Calculated results with some random noise added

A vacancy on the O sublattice next to substitutional Sr on the Hf site in baddeleyite-type HfO2 was studied in approximate HSE06 (remark: the host may rearrange around Sr_Hf–v_O(+2); a lower state of Sr_Hf–v_O(+2) may be missing; the host may rearrange around Sr_Hf(0)), where its binding energy of the pair in charge state +2 equals 1.07 eV.